Properties predicted by machine learning for real and hypothetical materials.

## C2/m As2Te3(001) on P63/mmc InGaO3(10-12), fit 3
ML-r2SCAN+rVV10 with HSE06 band edges results
valence band offset E$_{v}$(As$_{2}$Te$_{3}$) − E$_{v}$(InGaO$_{3}$): 3.34 eV

## orthorhombic AuPd$_{2}$Ti [Pmmn]
ML-DFT-r2SCAN results
ħω_p: 4.00 eV

## tetragonal AsHf$_{2}$NTi [P4/mmm]
ML-DFT-r2SCAN results
rigidity modulus: 86 GPa

## rock-salt CdO(100) on top of monoclinic Ga$_{4}$GeO$_{8}$(20-1), coincidence cell 2
ML-r2SCAN+rVV10 results
remark: this method failed a lab check
separation work: 0.54 J/m2

## Li11N4H [P63mc]
ML-DFT-r2SCAN results
hole effective mass: 2.98 m₀

## cubic AlN$_{3}$Zr$_{4}$(111) slab [Pm-3m]
ML-DFT-r2SCAN results
vacuum work function: 4.04 eV

## Sr8Sn4WCrO24 [P-1]
ML-DFT-HSE06 results
estimated energy gap: 1.85 eV

## In$_{x}$Ga$_{1-x}$As (x = 0.0625)–Si heterointerface, coherently strained to (110)-oriented GaAs$_{0.375}$Sb$_{0.625}$
ML-HSE06 + SOC results
remark: this method failed a lab check
valence band offset E$_{v}$(In$_{0.0625}$Ga$_{0.9375}$As) − E$_{v}$(Si): 0.06 eV

## orthorhombic In$_{2}$Zr(001) slab [Cmcm]
ML-DFT-r2SCAN results
vacuum work function: 4.12 eV

## monoclinic H$_{37}$W$_{14}$C$_{20}$N$_{7}$ [Cc]
ML-r2SCAN+rVV10 results
electron effective mass m*: 2.14 m₀

## orthorhombic Hf$_{3}$Ir$_{4}$MoTi$_{12}$V$_{6}$ [Cmm2]
ML-DFT-r2SCAN results
rigidity modulus: 63 GPa

## triclinic Li$_{2}$Mo$_{4}$Nd$_{5}$O$_{28}$Tl$_{2}$V$_{2}$ [P-1]
ML-DFT-r2SCAN results
rigidity modulus: 27.5 GPa

## orthorhombic Sc$_{2}$Sn(210) slab [Pnma]
ML-DFT-r2SCAN results
vacuum work function: 3.82 eV

## orthorhombic C$_{9}$Ge$_{9}$Hf$_{6}$Si$_{2}$Ta$_{13}$ [Cmmm]
ML-DFT-r2SCAN results
ħω_p: 3.18 eV

## amorphous As25Sb6Se69
ML-r2SCAN+D3 results
remark: a learned potential made the glass
estimated band gap excluding tail states: 1.53 eV

## SnO(OH)2 [P212121]
ML-DFT-r2SCAN results
formation energy from the elements: -1.42 eV atom⁻¹

## tetragonal BeHfN$_{2}$ [I-42d], Cu-for-Be substitution (Cu$_\text{Be}$)
ML-r2SCAN with HSE06 band edges results
remark: further charges may be stable
(+/0) level relative to the valence band maximum: 0.67 eV

## Hf-doped Au at 650 K
ML-DFT-r2SCAN results
free energy of grain boundary segregation: -0.17 eV

## trigonal BeSSeSn [P-3m1]
ML-DFT-r2SCAN results
rigidity modulus: 16.0 GPa

## Td-WTe$_{2}$/monolayer ZrS$_{2}$ contact
ML-r2SCAN+rVV10 with HSE06 band edges results
remark: this method failed a lab check
electron barrier height: 0.26 eV

## tetragonal Ir$_{6}$Ta$_{5}$W$_{4}$(105) slab [I4$_{1}$/amd]
ML-DFT-r2SCAN results
γ$_{surf}$: 3.05 J/m2

## TiCrWGa [F-43m]
ML-DFT-r2SCAN results
bulk modulus K: 170 GPa

## monoclinic HgMn$_{2}$SSe$_{3}$Si(11-1) slab [Cm]
ML-r2SCAN+rVV10 results
γ$_{surf}$: 0.48 J/m2

## rhombohedral Mg$_{5}$N$_{8}$Pa$_{3}$ [R-3m]
ML-r2SCAN, from the Fermi surface results
⟨ħω_p⟩: 1.59 eV